Machine-learning estimates, not calculations

Crystal	Space group	Case	Method	Result
AlAs	-	W(Al) diffusing via V(Al) in the 0 charge state, zinc-blende	ML-estimated HSE06	diffusion barrier 2.2 eV
CdTe	-	interstitially diffusing Cu with charge 0, zinc-blende	ML-HSE06	long-range migration barrier 0.36 eV
HfO2	-	N atom at an interstitial site, q = -1, polar orthorhombic	estimated r2SCAN	migration enthalpy 0.98 eV
C	Fd-3m	As_C-V_C pair in charge state -2, diamond-cubic	ML-estimated r2SCAN	hopping barrier for long-range diffusion 7.22 eV
bulk 2H-MoS2	-	vanadium hopping between interstitial positions, charge state +2	surrogate r2SCAN	migration barrier 1.38 eV
ZrSiO4	-	I_int [+1], zircon-type	ML-estimated HSE06	rate-limiting migration barrier 0.4 eV
fluorite CaF2	-	mobile interstitial Sb, q = +1	surrogate r2SCAN	migration energy 1.15 eV
Cu2O	Pn-3m	Pt on interstitial sites [+2], cuprite	surrogate r2SCAN	hopping barrier for long-range diffusion 1.08 eV
Y2O3	-	I(O) diffusing via V(O) with charge +3, bixbyite	ML-HSE06	activation energy for migration 2.23 eV
Ge	Fd-3m	Sb_Ge–V_Ge complex [-2], diamond-cubic	ML-predicted r2SCAN	migration barrier 0.98 eV
rutile SnO2	-	vacancy-assisted Mo on Sn sites (with V_Sn) [-2]	ML-predicted HSE06	migration barrier 3.92 eV
YOF	-	interstitial Fe in the 0 charge state, rhombohedral	estimated r2SCAN	kinetic barrier to long-range diffusion 1.51 eV